# Output of a DFT surrogate for possibly hypothetical materials

Within ML-r2SCAN, amorphous tungsten-nickel (75 at.% W and 25 at.% Ni) (remark: a learned potential made the glass) is found to have an energy of formation from the elements of 0.32 eV/atom. Within ML-r2SCAN, a-Fe₀.₅₁Ni₀.₂₆B₀.₂₃ (remark: a learned potential made the glass) is found to have an energy of formation from the elements of -0.02 eV/atom. melt-quenched amorphous W₀.₃₈Ti₀.₂₅Si₀.₂₄Y₀.₁₃Ox was studied in ML-r2SCAN+rVV10 (remark: a learned potential made the glass), where its energy of formation from the elements equals -2.81 eV/atom. amorphous Si73Zr27 oxynitride with 26% N was studied in ML-r2SCAN+rVV10 (remark: a learned potential made the glass), where its energy of formation from the elements equals -2.56 eV/atom. melt-quenched amorphous Si₀.₆Ta₀.₂₃Mg₀.₁₇Ox was studied in ML-r2SCAN+rVV10 (remark: a learned potential made the glass), where its energy of formation from the elements equals -2.96 eV/atom. Within ML-r2SCAN+rVV10, melt-quenched amorphous Ta₀.₇₁La₀.₂₉Ox (remark: a learned potential made the glass) is found to have an energy of formation from the elements of -3.27 eV/atom. Within ML-r2SCAN+rVV10, melt-quenched amorphous Te₀.₃₂Ge₀.₂₈Si₀.₂₂Ga₀.₁₈ (remark: a learned potential made the glass) is found to have an energy of formation from the elements of 0.02 eV/atom. Within ML-r2SCAN, amorphous Ti73Fe20Zn7 (remark: a learned potential made the glass) is found to have an energy of formation from the elements of 0.04 eV/atom.